ML-r²SCAN+rVV10 predicts that hexagonal Re (0001)/α-Ga (100) (remark: this method failed a lab check) has an interfacial work of separation of 3.37 J/m². ML-r²SCAN+rVV10 predicts that α-SnWO4 (010)/trigonal BaSb2O6 (10-12) (remark: this method failed a lab check) has an interfacial work of separation of 0.78 J/m². ML-r²SCAN+rVV10 gives orthorhombic Sr2Ge (100)/cubic SrSe (100) (remark: this method failed a lab check) an interfacial work of separation of 0.62 J/m². ML-r²SCAN+rVV10 predicts that Fm-3m MgS(100) on Pn-3m Cu2O(110) (remark: this method failed a lab check) has an interfacial work of separation of 1.15 J/m². ML-r²SCAN+rVV10 gives Im-3m Ta(100) on Cmcm InI(010) (remark: this method failed a lab check) an interfacial work of separation of 1.52 J/m². ML-r²SCAN+rVV10 predicts that C15 HfMo2 (100)/orthorhombic SiS2 (010) (remark: this method failed a lab check) has an interfacial work of separation of 2.72 J/m². ML-r²SCAN+rVV10 predicts that R-3c ZnCO3(10-14) on R-3c AlF3(0001) (remark: this method failed a lab check) has an interfacial work of separation of 1.23 J/m². ML-r²SCAN+rVV10 gives cubic CoSi2 (110)/cubic Hg3S2Cl2 (100) (remark: this method failed a lab check) an interfacial work of separation of 1.37 J/m².